TiVGaC (space group P-3m1) was studied in ML-r2SCAN, quasi-harmonic to first order, where its mean linear thermal expansion coefficient at 300 K from r2SCAN equals 7.6 ×10⁻⁶ K⁻¹.
CrYP₂ (space group C2/m) was studied in ML-r2SCAN, quasi-harmonic to first order, where its mean linear thermal expansion coefficient at 300 K from r2SCAN equals 9.5 ×10⁻⁶ K⁻¹.
Within ML-r2SCAN, quasi-harmonic to first order, InZr₅Ge₃N₁₁ (space group P2₁2₁2₁) is found to have a mean linear thermal expansion coefficient at 300 K from r2SCAN of 6.3 ×10⁻⁶ K⁻¹.
Within ML-r2SCAN, YTiNiSO6 (space group P21/c) is found to have an average linear thermal expansivity at T = 300 K of 7.5 ×10⁻⁶ K⁻¹.
Within ML-r2SCAN, quasi-harmonic to first order, Co₂MgO₄ (space group Pnma) is found to have a mean linear thermal expansion coefficient at 300 K from r2SCAN of 7.6 ×10⁻⁶ K⁻¹.
Within ML-r2SCAN, Mn₇W (space group P-6m2) is found to have an average linear thermal expansivity at T = 300 K of 13.6 ×10⁻⁶ K⁻¹.
Si4Re6O19 (space group I23) was studied in ML-r2SCAN, quasi-harmonic to first order, where its mean linear thermal expansion coefficient at 300 K from r2SCAN equals 2.7 ×10⁻⁶ K⁻¹.
Within ML-r2SCAN, quasi-harmonic to first order, Cu₅ScY₄ (space group P4/mmm) is found to have a mean linear thermal expansion coefficient at 300 K from r2SCAN of 13.1 ×10⁻⁶ K⁻¹.
Ru₂Hf₂Li₃NaO₉ (space group F-43m) was studied in ML-r2SCAN, where its average linear thermal expansivity at T = 300 K equals 10.3 ×10⁻⁶ K⁻¹.
SnSi7 (space group Cmcm) was studied in ML-r2SCAN, quasi-harmonic to first order, where its mean linear thermal expansion coefficient at 300 K from r2SCAN equals 3.9 ×10⁻⁶ K⁻¹.
K₃BAs₂ (space group P4₂/mnm) was studied in ML-r2SCAN, quasi-harmonic to first order, where its mean linear thermal expansion coefficient at 300 K from r2SCAN equals 26.7 ×10⁻⁶ K⁻¹.
Within ML-r2SCAN+rVV10, URbTeSe (space group R3m) is found to have an average linear thermal expansivity at T = 300 K of 14.8 ×10⁻⁶ K⁻¹.